Neural-network predictions for known or invented materials.

γ-MnP4, N_P center, defect formation energy minimized over growth conditions; ML-r²SCAN with HSE06 band edges (remark: further charges may be stable); energy of defect formation with the Fermi level at the gap centre 2.17 eV